Surrogate-model predictions

{"compound": "NbP (103) [I41md] with an AuZn (110) [Pm-3m] overlayer", "method": "surrogate r2SCAN+rVV10", "work of separation W_sep [J m-2]": 1.98}
{"compound": "Ba (110)/ZrSiO4 (100)", "method": "surrogate r2SCAN+rVV10", "remark": "this method failed a lab check: a work of adhesion's change between two substrates", "work of separation W_sep [J m-2]": 0.99}
{"compound": "K2Te (111) [Fm-3m] with a NiS (11-20) [R3m] overlayer", "method": "surrogate r2SCAN+rVV10", "remark": "this method failed a lab check: work of separation", "work of separation W_sep [J m-2]": 0.41}
{"compound": "Na3P (0001) [P63/mmc] with an Al (111) [Fm-3m] overlayer", "method": "surrogate r2SCAN+rVV10", "remark": "this method failed a lab check: work of separation", "work of separation W_sep [J m-2]": 0.68}
{"compound": "Fddd TiGe2(001) on I-42d SiO2(101)", "method": "surrogate r2SCAN+rVV10", "remark": "this method failed a lab check: work of separation", "work of separation W_sep [J m-2]": 2.06}
{"compound": "CuInSe2 (103) [I-42d] with a Cr3C2 (001) [Pnma] overlayer", "method": "surrogate r2SCAN+rVV10", "remark": "this method failed a lab check: work of separation", "work of separation W_sep [J m-2]": 2.64}
{"compound": "TiGe2 (111) [Fddd] with an Os (10-10) [P63/mmc] overlayer", "method": "surrogate r2SCAN+rVV10", "work of separation W_sep [J m-2]": 4.08}
{"compound": "Bi2Ir2O7 (110) [Fd-3m] with a CoSi2 (110) [Fm-3m] overlayer", "method": "surrogate r2SCAN+rVV10", "work of separation W_sep [J m-2]": 3.01}
{"compound": "Cu2CdGeTe4 (001) [I-42m] with a ZnTe (100) [F-43m] overlayer", "method": "surrogate r2SCAN+rVV10", "work of separation W_sep [J m-2]": 0.71}
{"compound": "Pt(001) on PtSi(011) (MnP structure)", "method": "surrogate r2SCAN+rVV10", "remark": "this method has passed no lab check, and failed one on pairs that react", "work of separation W_sep [J m-2]": 4.04}
{"compound": "Nb3Pt (110) [Pm-3n] with an YZn (110) [Pm-3m] overlayer", "method": "surrogate r2SCAN+rVV10", "work of separation W_sep [J m-2]": 3.69}
{"compound": "RuB2 (100) [Pmmn] with a LaNi2 (110) [Fd-3m] overlayer", "method": "surrogate r2SCAN+rVV10", "work of separation W_sep [J m-2]": 3.85}
{"compound": "ZrTe (11-20) [P-6m2] with a Mg (10-11) [P63/mmc] overlayer", "method": "surrogate r2SCAN+rVV10", "work of separation W_sep [J m-2]": 1.17}
{"compound": "Ta2C (0001) [P-3m1] with a HfSi2 (010) [Cmcm] overlayer", "method": "surrogate r2SCAN+rVV10", "work of separation W_sep [J m-2]": 5.16}
{"compound": "BiSe2 (10-1) [C2/m] with a NbB2 (10-11) [P6/mmm] overlayer", "method": "surrogate r2SCAN+rVV10", "remark": "this method failed a lab check: work of separation", "work of separation W_sep [J m-2]": 1.46}
{"compound": "Au (001)/C-terminated W2C (110)", "method": "surrogate r2SCAN+rVV10", "remark": "this method has passed no lab check, and failed one on pairs that react", "work of separation W_sep [J m-2]": 2.55}
{"compound": "Pt2Si3 (0001) [P63/mmc] with an Ag3Sn (100) [Pmmn] overlayer", "method": "surrogate r2SCAN+rVV10", "work of separation W_sep [J m-2]": 1.9}
{"compound": "Pm-3m SrHg(110) on I4/mmm Bi2O2Se(103)", "method": "surrogate r2SCAN+rVV10", "remark": "this method failed a lab check: work of separation", "work of separation W_sep [J m-2]": 1.41}
{"compound": "TiTe2 (0001) [P-3m1] with a HfTe3 (001) [P21/m] overlayer", "method": "surrogate r2SCAN+rVV10", "work of separation W_sep [J m-2]": 0.29}
{"compound": "Pm-3m LaZn(110) on R-3m CsICl2(10-11)", "method": "surrogate r2SCAN+rVV10", "remark": "this method failed a lab check: work of separation", "work of separation W_sep [J m-2]": 2.27}
{"compound": "Pbam Ru5Si3(010) on I41/a CaMoO4(101)", "method": "surrogate r2SCAN+rVV10", "remark": "this method failed a lab check: work of separation", "work of separation W_sep [J m-2]": 0.97}
{"compound": "W (110)/TaSi2 (0001)", "method": "surrogate r2SCAN+rVV10", "remark": "this method has passed no lab check, and failed one on pairs that react", "work of separation W_sep [J m-2]": 5.1}
{"compound": "BP (110) [F-43m] with a MgCN2 (11-20) [R-3m] overlayer", "method": "surrogate r2SCAN+rVV10", "work of separation W_sep [J m-2]": 0.66}
{"compound": "Ca2Ta2O7 (110) [Fd-3m] with a MgSc2S4 (110) [Fd-3m] overlayer", "method": "surrogate r2SCAN+rVV10", "work of separation W_sep [J m-2]": 0.7}